Estimates for ideal, clean interfaces

hexagonal Pd<sub>2</sub>Si(0001) on trigonal Ho<sub>2</sub>O<sub>2</sub>Se(0001) | ML-predicted r2SCAN+rVV10 (remark: this method failed a lab check: work of separation) | work of interfacial separation 1.5 J/m^2
cubic CsF(100) on cubic BaZrO<sub>3</sub>(100) | ML-predicted r2SCAN+rVV10 | work of interfacial separation 1.61 J/m^2
tetragonal Pd<sub>4</sub>S(100) on A15 Nb<sub>3</sub>Te(111) | ML-predicted r2SCAN+rVV10 | work of interfacial separation 4.23 J/m^2
CsCl-type SmRh(111) on cubic Li<sub>2</sub>Se(110) | ML-predicted r2SCAN+rVV10 (remark: this method failed a lab check: work of separation) | work of interfacial separation 1.2 J/m^2
I4/mmm Pt2Si(100) on I-42m Cu2CdSnS4(001) | ML-predicted r2SCAN+rVV10 (remark: this method failed a lab check: work of separation) | work of interfacial separation 0.93 J/m^2
P-3m1 CaI2(0001) on F-43m InSb(111)A | ML-predicted r2SCAN+rVV10 | work of interfacial separation 0.2 J/m^2
tetragonal SrGa<sub>4</sub>(103) on cubic SrMg(100) | ML-predicted r2SCAN+rVV10 | work of interfacial separation 1.56 J/m^2
Cmcm BaPd(010) on P-3m1 Ag2F(10-10) | ML-predicted r2SCAN+rVV10 | work of interfacial separation 2.05 J/m^2
hexagonal Zr(0001) on cubic LaSb(100) | ML-predicted r2SCAN+rVV10 | work of interfacial separation 1.97 J/m^2
A15 Nb<sub>3</sub>Au(100) on cubic AuZn(100) | ML-predicted r2SCAN+rVV10 | work of interfacial separation 3.46 J/m^2
cubic AuZn(110) on cubic RuAl(100) | ML-predicted r2SCAN+rVV10 | work of interfacial separation 3.82 J/m^2
Pm-3m YAg(111) on Fd-3m C(100) | ML-predicted r2SCAN+rVV10 (remark: this method failed a lab check: work of separation) | work of interfacial separation 3.16 J/m^2